Machine-learning estimates, not calculations

When Ag on Hf's site next to Al on Hf's site in HfO2 (space group Pca21) is calculated with ML-predicted HSE06 hybrid DFT, the binding energy of the complex (Ag_Hf³⁻ + Al_Hf⁻ -> (Ag_Hf–Al_Hf)⁴⁻, > 0 is attractive) is -0.04 eV.

We ran estimated HSE06 hybrid DFT on Au incorporated on the C sublattice neighboring Cl incorporated on the Si sublattice in 3C-SiC (space group #216) (remark: shallow levels aren't counted) and found that its (+/0) defect level above the top of the valence band is 1.05 eV.